Approximate values from a learned model for possibly hypothetical materials:

monoclinic SrBa₂F₆ [C2/m]
functional: ML-r2SCAN meta-GGA
cohesive energy with spin-orbit coupling: 5.33 eV/atom

HgCd3Pb2 [R-3m]
functional: ML-r2SCAN meta-GGA
cohesive energy with spin-orbit coupling: 1.68 eV/atom

orthorhombic BiNdBr [Pbcm]
functional: ML-r²SCAN+rVV10
cohesive energy with spin-orbit coupling: 3.97 eV/atom

monoclinic CdPbK₂F₆ [P2₁/c]
functional: ML-r2SCAN meta-GGA
cohesive energy with spin-orbit coupling: 3.61 eV/atom

tetragonal Ca₂Ag₂BaO₆ [P4/mmm]
functional: ML-r2SCAN meta-GGA
cohesive energy with spin-orbit coupling: 4.39 eV/atom

tetragonal PtCaN [P4₂/mmc]
functional: ML-r2SCAN meta-GGA
cohesive energy with spin-orbit coupling: 4.88 eV/atom

HfNi3Sb2 [P63/mmc]
functional: ML-r2SCAN meta-GGA
cohesive energy with spin-orbit coupling: 4.52 eV/atom

Pd6IrO8Br [Fm-3m]
functional: ML-r2SCAN meta-GGA
cohesive energy with spin-orbit coupling: 4.13 eV/atom

monoclinic Ba₄Te₂OS [P2/m]
functional: ML-r²SCAN+rVV10
cohesive energy with spin-orbit coupling: 4.70 eV/atom

tetragonal Au₈Ag₄Sr₈Na [I4/mmm]
functional: ML-r2SCAN meta-GGA
cohesive energy with spin-orbit coupling: 3.26 eV/atom

ScY2Au2 [P4/mbm]
functional: ML-r2SCAN meta-GGA
cohesive energy with spin-orbit coupling: 4.66 eV/atom

Fe4Ir3Al [Immm]
functional: ML-r2SCAN meta-GGA
cohesive energy with spin-orbit coupling: 5.49 eV/atom

tetragonal Al₂IrTi [P4/mmm]
functional: ML-r2SCAN meta-GGA
cohesive energy with spin-orbit coupling: 5.34 eV/atom

Mg3Pt12As [P4/mmm]
functional: ML-r2SCAN meta-GGA
cohesive energy with spin-orbit coupling: 4.83 eV/atom

orthorhombic RhTl₃Mg₂F₄ [Pmma]
functional: ML-r2SCAN meta-GGA
cohesive energy with spin-orbit coupling: 3.74 eV/atom

CaPt2Au10 [Cm]
functional: ML-r2SCAN meta-GGA
cohesive energy with spin-orbit coupling: 3.91 eV/atom

orthorhombic AlCu₆Pt₅ [Cmmm]
functional: ML-r2SCAN meta-GGA
cohesive energy with spin-orbit coupling: 4.71 eV/atom

tetragonal Sn₄Rh₈Ca₃ [P4₂mc]
functional: ML-r2SCAN meta-GGA
cohesive energy with spin-orbit coupling: 4.56 eV/atom

trigonal ZnMoPt [P3m1]
functional: ML-r2SCAN meta-GGA
cohesive energy with spin-orbit coupling: 4.37 eV/atom

orthorhombic Sn₂RuLa₃ [Pnma]
functional: ML-r2SCAN meta-GGA
cohesive energy with spin-orbit coupling: 4.69 eV/atom

monoclinic Nb₂Ti₂N₃ [C2/m]
functional: ML-r2SCAN meta-GGA
cohesive energy with spin-orbit coupling: 6.69 eV/atom

cubic Al₂ZnRu₄Sc [Fm3̄m]
functional: ML-r2SCAN meta-GGA
cohesive energy with spin-orbit coupling: 5.12 eV/atom

monoclinic Ni₈Cu₆Zn₉Mg [Cm]
functional: ML-r2SCAN meta-GGA
cohesive energy with spin-orbit coupling: 3.26 eV/atom

tetragonal O₅Ru₄Ir [P4/mmm]
functional: ML-r2SCAN meta-GGA
cohesive energy with spin-orbit coupling: 5.23 eV/atom

monoclinic ReBa₂LiO₆ [P2₁/c]
functional: ML-r2SCAN meta-GGA
cohesive energy with spin-orbit coupling: 5.59 eV/atom

rhombohedral CsTlS₂O₈ [R32]
functional: ML-r2SCAN meta-GGA
cohesive energy with spin-orbit coupling: 4.09 eV/atom

rhombohedral PtPd₃Ba₈ [R3̄m]
functional: ML-r²SCAN+rVV10
cohesive energy with spin-orbit coupling: 3.54 eV/atom

monoclinic In₃Pt₁₂V [C2/m]
functional: ML-r2SCAN meta-GGA
cohesive energy with spin-orbit coupling: 4.99 eV/atom

trigonal Sn₂Cu₇Tl₂S₂O₂₃ [P3m1]
functional: ML-r2SCAN meta-GGA
cohesive energy with spin-orbit coupling: 3.97 eV/atom

Na2HfOS2 [C2/m]
functional: ML-r2SCAN meta-GGA
cohesive energy with spin-orbit coupling: 4.93 eV/atom

HfOsSn [P-62m]
functional: ML-r2SCAN meta-GGA
cohesive energy with spin-orbit coupling: 5.94 eV/atom

hexagonal TaCsSi₃O₉ [P6̄c2]
functional: ML-r2SCAN meta-GGA
cohesive energy with spin-orbit coupling: 6.43 eV/atom